Rough figures, taken from calculations and perturbed at random

approximate HSE06 predicts that Ga at a site normally held by Al adjacent to a vacancy on the O sublattice in α-Al2O3 (space group R-3c) has a binding energy associated with Ga_Al(-1) + v_O(0) → Ga_Al–v_O(-1) of 2.13 eV.

approximate HSE06 gives the Ga_Al-Hf_Al complex in wurtzite AlN a binding energy of the pair in charge state -1 of 0.49 eV.

approximate HSE06 predicts that La on Hf's site next to interstitial Cu in monoclinic HfO2 (space group P21/c) has a neutral complex dissociation energy of 4.99 eV.

approximate HSE06 gives the Al_Si-B_Si pair in 3C-SiC (space group F-43m) a binding energy associated with Al_Si(-1) + B_Si(-1) → Al_Si–B_Si(-2) of -0.5 eV.